Calculated results with some random noise added

1. β-Ga2O3 (C2/m), Ca on Ga's site next to Zn on Ga's site: approximate HSE06 (remark: the host may rearrange around Ca_Ga–Zn_Ga(+1)) transition level above valence band (+1/0) 0.58 eV
2. zinc-blende Si0.5Ge0.5, As substituting for Si paired with a Ge vacancy, ordered arrangement of the alloy atoms: approximate HSE06 (remark: As_Si–v_Ge(-1) can rearrange into a lower defect; As_Si–v_Ge(-2) can rearrange into a lower defect) transition level above valence band (-1/-2) 1.02 eV